orthorhombic ordered Sr₀.₇₅Ba₀.₂₅Br₂ (C222, orthorhombic)
functional: ML-r2SCAN+rVV10
formation energy: -2.4 eV/atom

triclinic C₆H₁₆Cl₄N₂O₄Pd (P-1, triclinic)
functional: ML-r2SCAN+rVV10
hole mass: 15 m_e

bilayer Sb₂Se₃
functional: ML-r2SCAN+rVV10
remark: this method failed a lab check
work of separation: 0.30 J/m²

NiTe₂(0001)/Mg₃NF₃(100) interface, lattice match 2
functional: ML-r2SCAN+rVV10
remark: this method failed a lab check
work of separation: 0.4 J/m²

film of Hf₂Cu on SiGe(001)
functional: ML-r2SCAN with HSE06 band edges
remark: this method failed a lab check
electron barrier: 0.5 eV

monoclinic BaAl₄O₇ (barium aluminum oxide) (C2/c, monoclinic), (100)-oriented surface, from the bulk band edges
functional: ML-HSE06 hybrid DFT
ionization energy: 5.8 eV

junction between AlₓGa₁₋ₓSb (x = 0.875) and InAs (substrate: InP(001))
functional: ML-HSE06+SOC
remark: this method failed a lab check
electron barrier from the first layer into the second: -1.1 eV

GaSnSbO6 (Pnc2)
functional: ML-HSE06 hybrid DFT
formation energy: -1.7 eV/atom

cubic CdCo₂Te₄ (cadmium cobalt telluride) (Fd-3m, cubic)
functional: ML-HSE06 hybrid DFT
estimated band gap: 0.6 eV

film of PdSi on diamond(001)
functional: ML-r2SCAN with HSE06 band edges
remark: this method failed a lab check
electron barrier: 4.6 eV

hexagonal C₂InSeTi₄ (P-6m2, hexagonal)
functional: ML-r2SCAN meta-GGA
estimated band gap: 0.0 eV

tetragonal Y₂RuIrAl intermetallic (I-42m, tetragonal)
functional: ML-r2SCAN meta-GGA
bulk modulus: 114 GPa